Output of a DFT surrogate for real and hypothetical materials.

ML-DFT (r2SCAN) run on a-Al2O3–Ta3Pt interface, interfacial oxygen 4.5 nm⁻² (remark: a learned potential made the glass) finished: unrelaxed interfacial separation energy per unit area = 2.63 J/m²
ML-DFT (r2SCAN) run on a-ZrO2–crystalline RuW interface (remark: a learned potential made the glass) finished: unrelaxed interfacial separation energy per unit area = 2.91 J/m²
ML-DFT (r2SCAN) run on a-Al2O3–crystalline Ni3Ta interface, interfacial oxygen 7 nm⁻² (remark: a learned potential made the glass) finished: unrelaxed interfacial separation energy per unit area = 2.52 J/m²
ML-DFT (r2SCAN) run on a-ZrO2–crystalline TaVN2 interface (remark: a learned potential made the glass) finished: unrelaxed interfacial separation energy per unit area = 2.52 J/m²